According to ML-r2SCAN+rVV10, an YAu2(10-12) slab (P6/mmm) has a vacuum work function of 3.61 eV.